Estimates, from a fitted model

# ML-estimated bulk modulus [gigapascals]; ML-estimated volume per atom [Å³]; ML-estimated Debye temperature [K]
Na₀.₉₅Ca₀.₀₅Mg₀.₀₃₂Si₂Al₀.₉₆₈O₆ = 140 10.09 770
MnGaO2 = 140 11.78 450
Ge₂H₆O = 9 12.83 240
N3O2 = 8 13.73 200
CoAsO = 170 12.09 500
copper(II) titanate (CuTiO₃) = 90 10.98 450
NaTb = 19 35.7 160
YbTe₁₂ = 28 33.2 140